Estimated by a model fitted to DFT

wurtzite GaN, Se-C pair (Se_N–C_N) | surrogate DFT-HSE06 (remark: shallow levels aren't counted) | transition level below conduction band (+1/0) 2.64 eV
sapphire (Al₂O₃), Ta-Fe pair (Ta_Al–Fe_Al) | ML-predicted DFT-HSE06 (remark: shallow levels aren't counted) | transition level below conduction band (+2/+1) 5.28 eV
bixbyite In₂O₃, Mn-vacancy pair (Mnᵢ–V_O) | estimated DFT-HSE06 (remark: shallow levels aren't counted) | transition level below conduction band (+1/0) 0.01 eV
wurtzite ZnO (P6₃mc, No. 186), P-Ag pair (P_Zn–Ag_Zn) | surrogate DFT-HSE06 (remark: shallow levels aren't counted) | transition level below conduction band (+2/0) 0.37 eV
w-AlN, Ta-Mg pair (Ta_Al–Mg_Al) | ML-estimated DFT-HSE06 (remark: shallow levels aren't counted) | transition level below conduction band (+1/0) 1.55 eV
h-BN (P6₃/mmc, No. 194), C-W pair (Cᵢ–W_B) | ML-estimated DFT-HSE06 (remark: shallow levels aren't counted) | transition level below conduction band (+2/+1) 5.06 eV
β-Ga₂O₃ (C2/m, No. 12), Sc-Sb pair (Sc_Ga–Sb_Ga) | estimated DFT-HSE06 (remark: shallow levels aren't counted) | transition level below conduction band (+2/0) 0.81 eV
baddeleyite-type HfO₂, Ta-Nb pair (Ta_Hf–Nb_Hf) | surrogate DFT-HSE06 (remark: shallow levels aren't counted) | transition level below conduction band (-1/-2) 0.31 eV